Machine-learning estimates, not calculations

We ran estimated HSE06 on migration of the As interstitial in 4H-carborundum (charge state +3) and found that its migration barrier is 2.62 eV.
When Fe on B's site next to Si on B's site in cubic BAs [F-43m] is calculated with estimated HSE06, the binding energy (Fe(B)⁺¹ + Si(B)⁺¹ -> (Fe(B)–Si(B))⁺², positive = bound) is -0.26 eV.
We ran ML-estimated HSE06 on N on Ga's site next to interstitial Ga in wurtzite GaN [P63mc] (remark: shallow levels aren't counted) and found that its (+3/+2) level's depth below the conduction band minimum is 2.57 eV.
We ran ML-predicted HSE06 on Nb on Hf's site next to Nb on Hf's site in monoclinic HfO2 [P21/c] and found that its binding energy (EF at the CBM, positive = bound) is -0.09 eV.